A fitted model's guesses for materials that may not exist (not calculations)

Calculations on Ba2PdSi (Fm-3m) with ML-DFT-r2SCAN yield an incompressibility of 38.1 GPa.
Calculations on ScRuIrSn (F-43m) with ML-DFT-r2SCAN yield an incompressibility of 200 GPa.
With ML-r²SCAN+U, we obtain for MnZnCr₂O₆ (R3m, No. 160) an incompressibility of 202 GPa.
With ML-DFT-r2SCAN, we obtain for IrMgZr (P-62m, No. 189) an incompressibility of 138 GPa.
Calculations on PaHTeSe (R3m, No. 160) with ML-r²SCAN+rVV10 yield an incompressibility of 38.1 GPa.
Calculations on Ti4Cr8Co27Mo9 (R3m) with ML-DFT-r2SCAN yield an incompressibility of 200 GPa.
Calculations on C12H17NS (P21) with ML-DFT-r2SCAN yield an incompressibility of 9.1 GPa.
Calculations on Bi₄Ag₂O₇ (Cc, No. 9) with ML-DFT-r2SCAN yield an incompressibility of 34.3 GPa.
With ML-DFT-r2SCAN, we obtain for LaBa₃Si₄ (P2₁/m, No. 11) an incompressibility of 39.6 GPa.
Calculations on YLaCa₂Se₄ (P2/m, No. 10) with ML-r²SCAN+rVV10 yield an incompressibility of 66 GPa.
With ML-DFT-r2SCAN, we obtain for Ru₇MnSe₄ (P-3m1, No. 164) an incompressibility of 78 GPa.
Calculations on La3Pd2Sn4 (C2/m) with ML-DFT-r2SCAN yield an incompressibility of 71 GPa.
Calculations on ZnY₄S₃ (Pm-3m, No. 221) with ML-DFT-r2SCAN yield an incompressibility of 83 GPa.
With ML-DFT-r2SCAN, we obtain for AlWO3 (R-3) an incompressibility of 242 GPa.
Calculations on Lu₃Y₂Ge₄ (P2₁/c, No. 14) with ML-DFT-r2SCAN yield an incompressibility of 81 GPa.
Calculations on Ca₅Ge₂P (Pm, No. 6) with ML-DFT-r2SCAN yield an incompressibility of 42.9 GPa.
Calculations on Ca2MgAs2 (Cmc21) with ML-r²SCAN+rVV10 yield an incompressibility of 48.9 GPa.
With ML-r²SCAN+rVV10, we obtain for C₈H₁₂F₆N₃P (P-1, No. 2) an incompressibility of 15.5 GPa.
Calculations on Ti₆BBi₂ (P-62m, No. 189) with ML-DFT-r2SCAN yield an incompressibility of 115 GPa.
Calculations on SnPtSb (P63mc) with ML-r²SCAN+rVV10 yield an incompressibility of 97 GPa.
With ML-r²SCAN+rVV10, we obtain for Pd₃Y₂Sb₂ (C2/m, No. 12) an incompressibility of 107 GPa.
Calculations on YGeSb₂Te₂ (P4/mmm, No. 123) with ML-r²SCAN+rVV10 yield an incompressibility of 60 GPa.
With ML-DFT-r2SCAN, we obtain for CdCa₉O₁₀ (Cmmm, No. 65) an incompressibility of 118 GPa.
With ML-DFT-PBEsol, we obtain for Pb₃Ac₅Ge (P6₃/mcm, No. 193) an incompressibility of 45.1 GPa.